{"compound": "LaMnNiC2", "space_group": "I-4m2", "method": "ML-DFT (r2SCAN)", "ρλ along the most favorable axis [×10⁻¹⁶ Ω m²]": 13.8}
{"compound": "Cr6V3Nd7Li8Ge13", "space_group": "Ama2", "method": "ML-DFT (r2SCAN)", "ρλ along the most favorable axis [×10⁻¹⁶ Ω m²]": 38.0}
{"compound": "S2AgAl7", "space_group": "P-4m2", "method": "ML-DFT (r2SCAN)", "ρλ along the most favorable axis [×10⁻¹⁶ Ω m²]": 13.4}
{"compound": "IrPd2Mo", "space_group": "P4/mmm", "method": "ML-DFT (r2SCAN)", "ρλ along the most favorable axis [×10⁻¹⁶ Ω m²]": 6.31}
{"compound": "Ce2Sr3S2", "space_group": "C2/m", "method": "ML-DFT (r2SCAN)", "ρλ along the most favorable axis [×10⁻¹⁶ Ω m²]": 44.9}
{"compound": "ZrSc4Mg5", "space_group": "P4/mmm", "method": "ML-DFT (r2SCAN)", "ρλ along the most favorable axis [×10⁻¹⁶ Ω m²]": 16.2}
{"compound": "NiNb2SeS4", "space_group": "Cmcm", "method": "ML-r2SCAN+rVV10", "ρλ along the most favorable axis [×10⁻¹⁶ Ω m²]": 47.6}
{"compound": "Au3Pb4In2Sr6", "space_group": "C2/m", "method": "ML-DFT (r2SCAN)", "ρλ along the most favorable axis [×10⁻¹⁶ Ω m²]": 22.6}
{"compound": "Ti5ZrC3", "space_group": "C2/m", "method": "ML-DFT (r2SCAN)", "ρλ along the most favorable axis [×10⁻¹⁶ Ω m²]": 12.1}
{"compound": "Au5Pd5Al10Ca4", "space_group": "P-1", "method": "ML-DFT (r2SCAN)", "ρλ along the most favorable axis [×10⁻¹⁶ Ω m²]": 14.4}
{"compound": "Sn6Ni4Al5LaSr3", "space_group": "P-3m1", "method": "ML-DFT (r2SCAN)", "ρλ along the most favorable axis [×10⁻¹⁶ Ω m²]": 20.1}
{"compound": "SrNi2As2", "space_group": "I4/mmm", "method": "ML-DFT (r2SCAN)", "ρλ along the most favorable axis [×10⁻¹⁶ Ω m²]": 9.8}
{"compound": "BaYB12", "space_group": "P4/mmm", "method": "ML-DFT (r2SCAN)", "ρλ along the most favorable axis [×10⁻¹⁶ Ω m²]": 28.0}
{"compound": "NiScEr", "space_group": "P4_2/n", "method": "ML-DFT (r2SCAN)", "ρλ along the most favorable axis [×10⁻¹⁶ Ω m²]": 17.2}
{"compound": "BiTi3Zn4Ba2", "space_group": "P-4m2", "method": "ML-DFT (r2SCAN)", "ρλ along the most favorable axis [×10⁻¹⁶ Ω m²]": 27.5}
{"compound": "AgPt2Ba6", "space_group": "P-31m", "method": "ML-DFT (r2SCAN)", "ρλ along the most favorable axis [×10⁻¹⁶ Ω m²]": 36.8}
{"compound": "ZnCuAgSr", "space_group": "R3m", "method": "ML-DFT (r2SCAN)", "ρλ along the most favorable axis [×10⁻¹⁶ Ω m²]": 10.2}
{"compound": "GaAuMg", "space_group": "P-6m2", "method": "ML-DFT (r2SCAN)", "ρλ along the most favorable axis [×10⁻¹⁶ Ω m²]": 10.1}
{"compound": "NiSn3", "space_group": "Cmcm", "method": "ML-DFT (r2SCAN)", "ρλ along the most favorable axis [×10⁻¹⁶ Ω m²]": 11.2}
{"compound": "Al3Pt4ZrLa2", "space_group": "P-4m2", "method": "ML-DFT (r2SCAN)", "ρλ along the most favorable axis [×10⁻¹⁶ Ω m²]": 13.1}
{"compound": "Ti2Ga2NiPt6", "space_group": "P-62m", "method": "ML-DFT (r2SCAN)", "ρλ along the most favorable axis [×10⁻¹⁶ Ω m²]": 17.5}
{"compound": "Nb4V4AgW", "space_group": "P1", "method": "ML-DFT (r2SCAN)", "ρλ along the most favorable axis [×10⁻¹⁶ Ω m²]": 12.9}
{"compound": "Bi2MnPt3O8", "space_group": "P-1", "method": "ML-r2SCAN+U", "ρλ along the most favorable axis [×10⁻¹⁶ Ω m²]": 20.1}
{"compound": "Au6In11Zn4Zr3Cs3", "space_group": "Immm", "method": "ML-DFT (r2SCAN)", "ρλ along the most favorable axis [×10⁻¹⁶ Ω m²]": 18.6}
{"compound": "Ta2NiCaSb4", "space_group": "Cmcm", "method": "ML-DFT (r2SCAN)", "ρλ along the most favorable axis [×10⁻¹⁶ Ω m²]": 21.2}
{"compound": "Ga4SrGe3", "space_group": "P4/mmm", "method": "ML-DFT (r2SCAN)", "ρλ along the most favorable axis [×10⁻¹⁶ Ω m²]": 11.2}
{"compound": "Sr11Si18As3", "space_group": "P1", "method": "ML-DFT (r2SCAN)", "ρλ along the most favorable axis [×10⁻¹⁶ Ω m²]": 56.2}
{"compound": "Zn3Co2Ca", "space_group": "P6/mmm", "method": "ML-DFT (r2SCAN)", "ρλ along the most favorable axis [×10⁻¹⁶ Ω m²]": 28.1}
{"compound": "InAl3Pt4La2", "space_group": "P-4m2", "method": "ML-DFT (r2SCAN)", "ρλ along the most favorable axis [×10⁻¹⁶ Ω m²]": 10.2}
{"compound": "PaZrTe4", "space_group": "C2/m", "method": "ML-r2SCAN+rVV10", "ρλ along the most favorable axis [×10⁻¹⁶ Ω m²]": 27.2}
{"compound": "CrMoV2", "space_group": "R-3m", "method": "ML-DFT (r2SCAN)", "ρλ along the most favorable axis [×10⁻¹⁶ Ω m²]": 7.7}
{"compound": "ZnHf5Sb3", "space_group": "P6_3/mcm", "method": "ML-DFT (r2SCAN)", "ρλ along the most favorable axis [×10⁻¹⁶ Ω m²]": 22.0}